Calculated results with some random noise added

Formula	Symmetry	System	Functional	Remark	Result
HfZrO4	Pc	Ga substituting for Hf directly beside a single Al atom replacing Zr, an ordered alloy	approximate HSE06	the host may rearrange around Al_Zr–Ga_Hf(+1); the host may rearrange around Al_Zr–Ga_Hf(0)	ε(+1/0) above the valence band maximum 0.58 eV
m-HfO2	-	F on O's site next to Y on Hf's site	approximate HSE06	-	+1/0 charge-state transition energy above the VBM 0.18 eV
α-quartz SiO2	-	single Al atom replacing Si as a nearest neighbour of an interstitial Na atom	approximate HSE06	-	location of ε(+1/0) above the valence band edge 0.74 eV
4H-SiC	-	substitutional Ti on the Si site with P at a site normally held by C as its nearest neighbour	approximate HSE06	at or just beyond a band edge in HSE06	ε(0/-1) above the valence band maximum 3.88 eV